Output of a DFT surrogate for real and hypothetical materials (not simulated directly):

Crystal, Space group, Functional, Result
orthorhombic CoCaGe2, "Cmcm, orthorhombic", ML-r2SCAN, Im ε_inter at ħω = 2 eV 11.2
tetragonal Sc2MnSi2Ge3Ru8, "P4/mbm, tetragonal", ML-r2SCAN, Im ε_inter at ħω = 0.5 eV 35.0
Tb2RuB6, Pbam, ML-r2SCAN, L* 74.1
NiSb (10-11)/AlTi4N3 (0001), -, ML-r2SCAN+rVV10, V_CPD -0.35 eV